Machine-learning estimates, not calculations

| formula | space group | case | method | remark | result |
|---|---|---|---|---|---|
| hexagonal lanthana | - | vacancy-assisted diffusion of substitutional Na on La sites, -5 charge state | ML-predicted r²SCAN | - | migration barrier 1.67 eV |
| rutile tin dioxide | P42/mnm | As–Se defect pair (AsO–SeO) | ML-HSE | - | binding energy E_b for neutral defects (energy released on pairing) 0.63 eV |
| diamond cubic Si | Fd-3m | Ag on Si's site next to interstitial Cr | estimated HSE | shallow levels aren't counted | (0/+) thermodynamic transition level above the valence band edge 0.41 eV |
| alpha-quartz silica | P3221 | P–Na defect pair (P_Si–Na_i) | surrogate HSE | - | binding energy E_b for P_Si^{-} + Na_i^{+} ⇌ (P_Si-Na_i)^{0} (energy released on pairing) 1.98 eV |
| garnet YAG | - | diffusion of interstitial Zr, +4 charge state | ML-predicted r²SCAN | - | migration barrier 1.67 eV |
| monoclinic hafnia | - | Re–Co defect pair (Re_Hf–Co_i) | ML-predicted HSE | - | binding energy E_b for Re_Hf^{+} + Co_i^{2+} ⇌ (Re_Hf-Co_i)^{3+} (energy released on pairing) -0.25 eV |
| monoclinic zirconium dioxide | P21/c | S–vacancy defect pair (SO–VZr) | surrogate HSE | shallow levels aren't counted | (4-/2-) thermodynamic transition level below the conduction band edge 2 eV |
| rhombohedral LaAlO3 | R-3c | B on Al's site next to interstitial Cl | surrogate HSE | shallow levels aren't counted | (2+/3+) thermodynamic transition level above the valence band edge 0.38 eV |
| wurtzite BeO | P63mc | interstitial N next to interstitial N | estimated HSE | shallow levels aren't counted | (+/2+) thermodynamic transition level above the valence band edge 1.98 eV |
| zinc-blende InP | F-43m | Be on In's site next to Y on In's site | ML-predicted HSE | - | binding energy E_b for Be_In^{-} + Y_In^{0} ⇌ (Be_In-Y_In)^{-} (energy released on pairing) 0.1 eV |
| germanium | - | vacancy-assisted diffusion of substitutional Br on Ge sites, +2 charge state | ML-r²SCAN | - | migration barrier 1.56 eV |
| rutile TiO2 | P42/mnm | Al on Ti's site next to P on O's site | estimated HSE | - | binding energy E_b for Al_Ti^{-} + P_O^{7+} ⇌ (Al_Ti-P_O)^{6+} (energy released on pairing) 1.18 eV |
| 3C-silicon carbide | - | Ga–K defect pair (Ga_Si–K_i) | estimated HSE | - | binding energy E_b for Ga_Si^{-} + K_i^{+} ⇌ (Ga_Si-K_i)^{0} (energy released on pairing) 0.7 eV |
| hafnon (hafnium silicate) | - | C–La defect pair (CHf–LaHf) | ML-predicted HSE | - | binding energy E_b for C_Hf^{2+} + La_Hf^{0} ⇌ (C_Hf-La_Hf)^{2+} (energy released on pairing) 1.26 eV |
| copper(I) oxide | Pn-3m | As–Zr defect pair (AsCu–ZrCu) | ML-HSE | shallow levels aren't counted | (+/2+) thermodynamic transition level above the valence band edge 0.38 eV |
| wurtzite GaN | P63mc | interstitial Be next to interstitial Be | ML-HSE | - | binding energy E_b for Fermi energy at the valence band edge (energy released on pairing) -1.53 eV |